# Predictions of a model fitted to DFT for possibly hypothetical materials (not first-principles results)

ML-r²SCAN gives BaSO4 in P6422 a hole mass of 5 m_e.
ML-r2SCAN+rVV10 with HSE06 band edges gives F on Se's site in KTlIn2Se4 in I422 (in the growth that favours it most) (remark: further charges may be stable) a formation energy with Fermi level in mid gap of 1.1 eV.
ML-r²SCAN predicts that a (0001) slab of trigonal Ca3Cu2Ni2P4 in P-3m1 has a work function of 3.1 eV.
ML-GGA-PBEsol gives Re15Ni17 in P4/mbm a bulk modulus of 310 GPa.
ML-r2SCAN+rVV10 gives bilayer AgCN2H3 (remark: this method failed a lab check) a work of separation of 0.36 J/m².
ML-r²SCAN predicts that cubic Mo4TiZr in F-43m has a phonon-limited resistivity at 300 K of 13 μΩ cm.
ML-r²SCAN predicts that a (100) slab of tetragonal BaO3Zr in I4/mcm (from the bulk band edges) has an ionization energy of 6.2 eV.
ML-r2SCAN+rVV10 with HSE06 band edges predicts that WSi2N4 monolayer in contact with Pd(100) (remark: this method failed a lab check) has an electron barrier of 1.1 eV.
ML-HSE gives monoclinic Al2HgSe2Te2 in C2 a predicted band gap of 1.9 eV.
ML-r²SCAN predicts that a (01-15) slab of rhombohedral AuNSc3 in R-3c has a work function of 2.9 eV.
ML-HSE06 + spin-orbit coupling gives the In0.375Ga0.625As0.8125Sb0.1875/Zn0.25Cd0.625Mg0.125S heterojunction grown on InP(001) (remark: this method failed a lab check) an electron barrier from the first layer into the second of 0.2 eV.
ML-r2SCAN+rVV10 with HSE06 band edges predicts that Im-3m Nb(110) on Pm-3m TlTaO3(110) (remark: this method failed a lab check) has an electron barrier of -0.1 eV.
ML-r2SCAN+rVV10 gives orthorhombic Be3Cd24Mg8Ni2Te35 in C222 a predicted band gap of 0.6 eV.
ML-r2SCAN with HSE06 band edges predicts that a film of ZrNi on N-terminated diamond(001) (remark: this method failed a lab check) has an electron barrier of 3.5 eV.
ML-r2SCAN+rVV10 gives orthorhombic SSi2 in Cmcm (at 300 K) an isotopically pure lattice thermal conductivity of 27 W/(m K).
ML-r²SCAN predicts that Pd and Cr on each other's sites in CrFe3Pd12 in Pm (charge: 0) has an energy to exchange two nearby atoms of 0.0 eV.